Estimates, from a fitted model

For each compound: ML-estimated work function [eV]; ML-estimated total thermal conductivity [W/(m K)]
SrTe2 = 3.86 1.42
KCoBi = 2.23 2.39
Na0.78Ge0.22 = 2.52 1.11
KCdBr3 = 4.68 0.56
BaClSeSn = 3.98 6.9
CuFNiSe = 5.17 2.62
CdGe2K2Se6 = 4.79 0.72
Ir2KP2 = 1.49 15.9
Bi0.3O0.7 = 6.09 4.58
Cs4Hf3O14 = 3.88 1.49
SrPNi2.69Pd0.31 = 3.47 15.1
Mg5Sb2 = 3.90 4.71
Sb0.3Bi0.7TeI = 5.28 0.61
GeTi = 4.20 7.8
As2Cs3O11 = 4.53 1.20
CeCl6Rb2 = 4.87 1.02